In place of calculations or measurements, all entries below give a machine-learned model's estimate of what the named method would yield. Some random noise has been added.

The ML-predicted HSE06 prediction for the binding energy (positive if they attract) (between neutral defects) of a fluorine dopant on a silicon site neighboring a strontium dopant on a silicon site in zinc-blende Si$_{0.5}$Ge$_{0.5}$ (F$\bar{4}$3m, alloy in an ordered configuration) is about 2.81 eV.
Note on copper(111) bonded to titanium nitride (001) with P at 7.0 atoms per nm² in between (remark: not checked against measurements): relaxed adhesion energy (work per area to split the interface, minimized over which surface keeps the impurity) with ML-predicted r2SCAN is about 0.5 J/m2.
What does ML-predicted HSE06 give for the neutral-interstitial binding energy of Ti at an interstitial site added to a cluster of two As substituted next to a vacancy in diamond-cubic Ge? about 2.74 eV.
If ML-predicted r2SCAN is used for one Mg atom in place of a host Ge atom at the plane of contact between CaGe and germanium(110) (remark: an idealized interface), the resulting segregation energy (dopant energy at the best interface site minus that inside the semiconductor) is -0.9 eV.
Modelling the Ta(i)-Zr(Si) associate in zinc blende SiGe (an ordered alloy) with ML-predicted HSE06, one finds that the binding energy of the complex (> 0 is attractive) for neutral defects is about 1.3 eV.
Evaluating the segregation energy (final minus initial energy as the dopant leaves the semiconductor interior for the best interface site) for interstitial vanadium at the buried interface of Ni2Ga3-covered silicon(110) (remark: an idealized interface) with ML-predicted r2SCAN gives -2.2 eV.
When the chromium(110)-on-nickel germanide (011) interface carrying F at 12.6 atoms per nm² (remark: this method has passed no lab check, and failed one on pairs that react) is treated with ML-predicted r2SCAN+rVV10, the relaxed adhesion energy (work per area to split the interface, minimized over which surface keeps the impurity) is 0.5 J/m2.
Estimated binding energy of the added interstitial for the complex formed when interstitial Sc joins a dopant-vacancy complex of composition Bi2V in diamond cubic Si (remark: all defects neutral) (ML-predicted HSE06): about 2.4 eV.
The E_bind (neutral defects, energy released on pairing) obtained with ML-predicted HSE06 for a vanadium interstitial paired with a Sc-on-Be substitution in wurtzite beryllium monoxide (#186) is 0.0 eV.
Question: For the Ta_i–Li_Si center in zinc-blende SiGe (alloy in an ordered configuration), what is the Eb (neutral defects, positive if bound) in ML-predicted HSE06? Answer: 2.29 eV.
In the ML-predicted r2SCAN description of an overlayer of rhodium(111) on magnesium oxide (110) with O at 1/4 monolayer coverage at the buried interface (remark: not checked against measurements), the relaxed separation work (lower of the values for leaving the impurity on the film or on the substrate) is about 1.7 J/m2.
For Mg occupying one Si site at the interface that silicon(100) forms with YPb2 (relaxed from COD 1523371) (remark: an idealized interface), the segregation energy (energy change on moving the dopant from inside the semiconductor to its most stable interface site) at the ML-predicted r2SCAN level of theory is about -2.6 eV.
When titanium aluminide (101) on ZrO2-terminated barium zirconate (001) with 13.1 atoms of F per square nanometre between them (remark: this method failed a lab check: a work of adhesion's change between two substrates) is treated with ML-predicted r2SCAN+rVV10, the relaxed film-substrate work of separation is about 1.1 J/m2.
For the binding energy (neutral defects, > 0 is attractive) of P at the As position adjacent to a Cr interstitial (P_As–Cr_i) in zinc-blende aluminum arsenide (No. 216), ML-predicted HSE06 yields about 0.95 eV.
With exchange and correlation described by ML-predicted r2SCAN, the segregation energy (negative when the best interface site is more stable than a site inside the semiconductor) for an interstitial Ta atom located at the silicon(100)/hafnium dihydride boundary (remark: an idealized interface) is -1.7 eV.
With ML-predicted r2SCAN, the bulk-to-interface transfer energy (dopant energy at the best interface site minus that in the semiconductor) for a single B atom replacing Si at the boundary between SiGe(110) and a film of chromium (remark: an idealized interface) is -0.59 eV.
